Machine-learning estimates, not calculations

{"formula": "Ru (10-10) grown on ThGe (100)", "xc": "surrogate r2SCAN+rVV10", "work of separation [J/m2]": 4}
{"formula": "rhombohedral Ga2O3 (0001) grown on tetragonal ZrO2 (001)", "xc": "surrogate r2SCAN+rVV10", "work of separation [J/m2]": 1.2}
{"formula": "Ta5N6 (0001) grown on YMg (111)", "xc": "surrogate r2SCAN+rVV10", "work of separation [J/m2]": 3.7}
{"formula": "P-43m Cu3VS4(110) on Fm-3m HgF2(111)", "xc": "surrogate r2SCAN+rVV10", "work of separation [J/m2]": 0.8}
{"formula": "Li3PO4 (110)/Mg (0001) interface", "xc": "surrogate r2SCAN+rVV10", "remark": "this method failed a lab check: a work of adhesion's change between two substrates", "work of separation [J/m2]": 0.4}
{"formula": "CaTi2O4 (021) grown on BaAg2 (011)", "xc": "surrogate r2SCAN+rVV10", "work of separation [J/m2]": 1.7}
{"formula": "BaGeO3 (001) grown on Sr3P4 (010)", "xc": "surrogate r2SCAN+rVV10", "work of separation [J/m2]": 0.7}
{"formula": "ScNi2 (111) grown on K (111)", "xc": "surrogate r2SCAN+rVV10", "work of separation [J/m2]": 1.1}